Machine-learning estimates for real and hypothetical materials (not simulated directly)

Calculations on Ba2Zn6GeTe3Pt6 [Fdd2] with ML-r²SCAN yield a lightness (L*) of 74.0.

With ML-r²SCAN, we obtain for Ca2Pt3AgZn4 [P-4m2] a lightness (L*) of 84.2.